Surrogate-model predictions

The La–Sn complex (La_C–Sn_Si) in 4H-carborundum [P6_3mc] was studied in surrogate hybrid DFT (HSE06), where its binding energy E_b (La_C′ + Sn_Si^× → (La_C-Sn_Si)′, positive if bound) equals 0.1 eV.
Be on Al's site next to interstitial K in α-Al2O3 [R-3c] was studied in estimated hybrid DFT (HSE06), where its binding energy E_b (neutral defects, positive if bound) equals 7.89 eV.